ZrNbMo in Imma by ML-HSE -> predicted bandgap energy 0.0 eV
Na5Br4F in R3m by ML-HSE -> predicted bandgap energy 5.2 eV
Mg3CdFe2Cl12 in P63mc, No. 186 by ML-HSE -> predicted bandgap energy 3.7 eV
Ca2Y2Cu2Te3Se3 in P-1, No. 2 by ML-HSE -> predicted bandgap energy 1.3 eV
Ra3LuZr2MoO10 in P4/mmm by ML-HSE -> predicted bandgap energy 2.1 eV
La3YN4 in I-43m, No. 217 by ML-HSE -> predicted bandgap energy 1.0 eV
SiGe7P8 in P-1, No. 2 by ML-DD-r²SCANH with spin-orbit coupling -> predicted bandgap energy 1.2 eV
TlAgCd2Se4 in Cm, No. 8 by ML-HSE -> predicted bandgap energy 0.3 eV
Sr4MnZn3P6Au2 in F-43m, No. 216 by ML-HSE -> predicted bandgap energy 0.5 eV
Nb3In2Ga3O15 in Cm, No. 8 by ML-HSE -> predicted bandgap energy 4.2 eV
Ag4NiF6 in P4/mnc by ML-HSE -> predicted bandgap energy 2.4 eV
Cs20BiAs3S16Cl8 in Amm2, No. 38 by ML-DD-r²SCANH with spin-orbit coupling -> predicted bandgap energy 4.0 eV
CaZr6TaC3N4 in Ima2, No. 46 by ML-HSE -> predicted bandgap energy 0.0 eV
RbLiCu2Cl4 in I222, No. 23 by ML-HSEsol -> predicted bandgap energy 3.9 eV
Ag2PbPuBr8 in P-1, No. 2 by ML-G0W0 with spin-orbit coupling -> predicted bandgap energy 1.6 eV
Ba4CaS5 in I4/mmm by ML-HSE -> predicted bandgap energy 3.0 eV
Sr2HgMoO6 in P21/c, No. 14 by ML-GW (G₀W₀@r²SCAN) -> predicted bandgap energy 3.1 eV
Mg10TcAs2O17 in P-1, No. 2 by ML-HSE -> predicted bandgap energy 2.7 eV
Er(OH)Se in C2/m, No. 12 by ML-HSE (remark: 4f levels left out) -> predicted bandgap energy 3.2 eV
FrGdO4 in P4/nbm by ML-HSE -> predicted bandgap energy 4.1 eV
TlLa3Se6 in R-3, No. 148 by ML-HSE -> predicted bandgap energy 1.6 eV
Cu2Nb2O7 in R-3, No. 148 by ML-HSE -> predicted bandgap energy 3.6 eV
In3AsSe2Te in Pmn21, No. 31 by ML-HSE -> predicted bandgap energy 0.8 eV
HgZnAsBr in Pmma by ML-HSE -> predicted bandgap energy 2.3 eV
Sc4GeN2 in Cmcm by ML-HSE -> predicted bandgap energy 0.0 eV
Ca4HgSe5 in Pmmm by ML-HSE -> predicted bandgap energy 1.0 eV
Ca2CrH6 in Fm-3m, No. 225 by ML-HSE -> predicted bandgap energy 0.1 eV
Mg2InVN4 in P-3m1 by ML-HSE -> predicted bandgap energy 1.4 eV
Zn3CdTe4 in I-42m, No. 121 by ML-HSE -> predicted bandgap energy 2.1 eV
KLi2AsSe4 in Pca21, No. 29 by ML-HSE -> predicted bandgap energy 2.1 eV
ScVMo2P6O20 in C2/m, No. 12 by ML-HSE -> predicted bandgap energy 2.6 eV
Ra2Mg3C5O15 in Cmcm, No. 63 by ML-DD-RSH-CAM with spin-orbit coupling -> predicted bandgap energy 9.4 eV